Machine-learning estimates, not calculations

Calculations on diffusion of the Sc(C)-V(C) complex in 4H-SiC (P6₃mc, No. 186) (doubly negative) with ML-HSE06 hybrid DFT yield a migration barrier of 4.29 eV.
With surrogate HSE06 hybrid DFT, we obtain for diffusion of the C(O)-V(O) complex in wurtzite BeO (P6₃mc, No. 186) (doubly negative) a migration barrier of 5.24 eV.
Calculations on diffusion of the Ni(Al)-V(Al) complex in zinc-blende AlAs (F4̄3m, No. 216) (doubly negative) with ML-estimated r2SCAN meta-GGA yield a migration barrier of 2.03 eV.
Calculations on Fᵢ diffusion in orthorhombic Si₂N₂O (Cmc2₁, No. 36) (singly positive) with ML-r2SCAN meta-GGA yield a migration barrier of 1.26 eV.
With ML-predicted r2SCAN meta-GGA, we obtain for diffusion of the Cd(Co)-V(Co) complex in fluorite-type CoSi₂ (Fm3̄m, No. 225) a migration barrier of 2.98 eV.
Calculations on diffusion of the F(C)-V(C) complex in diamond-cubic C (Fd3̄m, No. 227) (singly positive) with ML-HSE06 hybrid DFT yield a migration barrier of 5.35 eV.
With ML-r2SCAN meta-GGA, we obtain for diffusion of the Fe(Ga)-V(Ga) complex in zinc-blende GaAs (F4̄3m, No. 216) (doubly negative) a migration barrier of 1.98 eV.
Calculations on S migration by the interstitial mechanism in GeO2 (P42/mnm) (rutile, charge -2) with ML-predicted r2SCAN meta-GGA yield a migration barrier of 0.6 eV.
Calculations on Laᵢ diffusion in garnet Al₅Y₃O₁₂ (Ia3̄d, No. 230) (triply positive) with surrogate r2SCAN meta-GGA yield a migration barrier of 1.53 eV.
With ML-r2SCAN meta-GGA, we obtain for interstitial vanadium diffusion in rhombohedral AlLaO₃ (R3̄c, No. 167) (net charge +5) a migration barrier of 2.51 eV.
With estimated r2SCAN meta-GGA, we obtain for B migration by the interstitial mechanism in GaSb (F-43m) (zinc-blende, charge 0) a migration barrier of 0.66 eV.
With ML-estimated HSE06 hybrid DFT, we obtain for Niᵢ diffusion in rutile TiO₂ (P4₂/mnm, No. 136) (triply positive) a migration barrier of 0.75 eV.
Calculations on diffusion of the Cr(Ru)-V(Ru) complex in hcp Ru (P6₃/mmc, No. 194) with estimated r2SCAN meta-GGA yield a migration barrier of 2.15 eV.
With ML-predicted r2SCAN meta-GGA, we obtain for Ca migration by the interstitial mechanism in Sc2O3 (Ia-3) (bixbyite, charge +2) a migration barrier of 1.72 eV.
Calculations on diffusion of the Li(Al)-V(Al) complex in wurtzite AlN (P6₃mc, No. 186) (net charge -5) with estimated HSE06 hybrid DFT yield a migration barrier of 2.09 eV.
With ML-predicted r2SCAN meta-GGA, we obtain for Caᵢ diffusion in zinc-blende GaP (F4̄3m, No. 216) (doubly positive) a migration barrier of 1.44 eV.
Calculations on Beᵢ diffusion in tetragonal SnO (P4/nmm, No. 129) (doubly positive) with ML-r2SCAN meta-GGA yield a migration barrier of 0.78 eV.
With ML-predicted r2SCAN meta-GGA, we obtain for Reᵢ diffusion in zinc-blende ZnSe (F4̄3m, No. 216) (singly negative) a migration barrier of 1.13 eV.
Calculations on Taᵢ diffusion in orthorhombic YF₃ (Pnma, No. 62) (net charge +5) with ML-estimated r2SCAN meta-GGA yield a migration barrier of 2.62 eV.
With surrogate r2SCAN meta-GGA, we obtain for Coᵢ diffusion in θ-Al₂O₃ (C2/m, No. 12) (doubly positive) a migration barrier of 0.47 eV.
Calculations on S migration by the interstitial mechanism in GaN (P63mc) (wurtzite, charge +2) with ML-r2SCAN meta-GGA yield a migration barrier of 1.27 eV.
With surrogate r2SCAN meta-GGA, we obtain for Hᵢ diffusion in rutile SnO₂ (P4₂/mnm, No. 136) (singly negative) a migration barrier of 0.68 eV.
With ML-estimated r2SCAN meta-GGA, we obtain for Cuᵢ diffusion in ordered ferroelectric ZrHfO₄ (Pc, No. 7) (singly positive) a migration barrier of 1.14 eV.
With ML-r2SCAN meta-GGA, we obtain for Ag migration by the vacancy mechanism in ZrN (Fm-3m) (rock-salt, on N's site, paired with a vacancy of N) a migration barrier of 4.29 eV.